1. Na$_{2}$NiO$_{4}$Ti (Pbcm): ML-HSE06 hybrid DFT high-frequency dielectric constant 3.86